formula & symmetry & case & method & surface energy [J/m²] \\
\hline
AlGaLi$_{2}$O$_{5}$ & Pnma, no. 62 & (3 0 2) facet & ML-r²SCAN & 1.18 \\
IrGeP & Pmn2$_{1}$, no. 31 & (0 1 1) facet & ML-r²SCAN & 1.56 \\
Co$_{3}$FeC$_{2}$ & Pm, no. 6 & (1 0 -1) facet & ML-r²SCAN & 1.99 \\
Ba3SrTi4O12 & Im-3m & (321) surface & ML-r²SCAN & 1.16 \\
Bi$_{2}$Te$_{3}$ & P2$_{1}$/c, no. 14 & (0 2 1) facet & ML-r2SCAN+rVV10 & 0.30 \\
Ba3GaN3 & P63/m & (0001) surface & ML-r2SCAN+rVV10 & 0.51 \\
GaPd$_{8}$K$_{3}$ & R3m, no. 160 & (0001) facet & ML-r2SCAN+rVV10 & 0.83 \\
AuCuDy & P-62m, no. 189 & (20-21) facet & ML-r²SCAN & 1.23 \\
BiCa$_{3}$P & R-3c, no. 167 & (10-11) facet & ML-r2SCAN+rVV10 & 0.83 \\
Co$_{3}$MnSi$_{4}$ & R3, no. 146 & (2-1-13) facet & ML-r²SCAN & 2.11 \\
RhSrBaO$_{3}$ & C2/m, no. 12 & (1 0 -1) facet & ML-r²SCAN & 0.79 \\
Mg$_{6}$CaBa$_{5}$ & Immm, no. 71 & (0 1 1) facet & ML-r²SCAN & 0.49 \\